Estimated by a model fitted to DFT

{"compound": "Pb(100) (Fm-3m) on a Mo(110) (Im-3m) substrate", "method": "surrogate r2SCAN+rVV10", "work per unit area to separate the interface into two free surfaces [J/m^2]": 2.3}
{"compound": "Ho(10-11) (P6_3/mmc) on a BaBr2(001) (Pnma) substrate", "method": "surrogate r2SCAN+rVV10", "remark": "this method failed a lab check: work of separation", "work per unit area to separate the interface into two free surfaces [J/m^2]": 0.7}